Hf2SeS6 [C2/m], evaluated at temperature T = 300 K
functional: ML-r²SCAN+rVV10
lattice thermal conductivity κ_pure of isotopically pure material: 4.9 W/mK